orthorhombic Zn₂GeS₄(102) slab (space group Pnma) / ML-r²SCAN / E − E_VBM of occupied surface states 0.56 eV
Mg2(OH)Br (space group P21/m), (012) surface / ML-r²SCAN / E − E_VBM of occupied surface states 0.353 eV
monoclinic Ca₂Cd₂SSe₃(001) slab (space group C2) / ML-r²SCAN+rVV10 / E − E_VBM of occupied surface states 0.368 eV
RbPO3NH3 (space group P21/c), (010) surface / ML-r²SCAN / E − E_VBM of occupied surface states 0.55 eV
orthorhombic Y₃GaSe₆(110) slab (space group Cmc2₁) / ML-r²SCAN / E − E_VBM of occupied surface states 0.61 eV
monoclinic Rb₃Mo₂O₈(010) slab (space group C2/c) / ML-r²SCAN+U / E − E_VBM of occupied surface states 0.259 eV
orthorhombic ScReO₄(111) slab (space group Cmmm) / ML-r²SCAN+U / E − E_VBM of occupied surface states 0.172 eV
tetragonal TiSiO₄ (titanium orthosilicate) (space group I4₁/a), (110) surface / ML-r²SCAN / E − E_VBM of occupied surface states 0.338 eV
tetragonal Ba₂ZrO₄(110) slab (space group I4/mmm) / ML-r²SCAN / E − E_VBM of occupied surface states 0.217 eV
cubic LaAg₃Al₄O₁₂(100) slab (space group Im3̄) / ML-r²SCAN / E − E_VBM of occupied surface states 0.405 eV
rhombohedral LiSr₃NpO₆(101̄1) slab (space group R3̄c) / ML-r²SCAN / E − E_VBM of occupied surface states 0.228 eV
monoclinic Gd₂PdO₆(101̄) slab (space group Cm) / ML-r²SCAN / E − E_VBM of occupied surface states 0.198 eV
SiCl4 (space group P212121), (102) surface / ML-r²SCAN+rVV10 / E − E_VBM of occupied surface states 0.499 eV
monoclinic RbK₂CeBr₆(102) slab (space group P2₁/c) / ML-r²SCAN+U+rVV10 / E − E_VBM of occupied surface states 0.269 eV
Pu2S3 (space group R-3m), (01-111) surface / ML-r²SCAN+rVV10 / E − E_VBM of occupied surface states 0.161 eV
MgZnPF (space group P4/nmm), (001) surface / ML-r²SCAN / E − E_VBM of occupied surface states 0.236 eV